Estimates, from a fitted model

Columns: ML-estimated band gap energy [eV]; ML-estimated thermal conductivity [W/(m K)]
ZnGeSb2, 0.54, 7.4
Ag2Si0.98Ti0.02O3, 2.6, 1.2
InSb2Se0.08S3.92Cl, 1.8, 0.8
ZnInBiS4, 1.7, 0.9
orthorhombic PdLu2Se4 (Pnma), 0.9, 1.6
Sn3MoO6, 2.3, 2.9
Fe3Bi4Te9, 0.06, 1.3
Mg2Os0.97Ru0.03H6, 3.1, 3.1
HoCaO3, 5.0, 3.5
BeCd2Hg2Se5, 1.2, 0.70
KCuAs3O9, 3.1, 3.0
LaPI, 1.5, 1.2
TlGeAlOs2O8, 1.7, 3.1
Sr2InAsO6, 3.9, 3.5
cubic Mg2Ge0.9Si0.1 (Fm-3m), 0.70, 4.2
In2HgSe0.08S3.92, 1.8, 1.6
Ba1.8Eu0.2TcO4, 1.2, 1.9
Sr2SmNbO6, 3.9, 2.0
EuCdI4, 2.9, 0.61
Mg0.1Mn0.9SiN2, 3.7, 12
trigonal CsNaCdSe2 (P-3m1), 2.5, 0.78
cubic Sr0.12Pb0.88S (Fm-3m), 0.9, 0.9
RbTmCdTe3, 1.8, 0.75
Cd0.9991V0.0009Se, 1.8, 7.0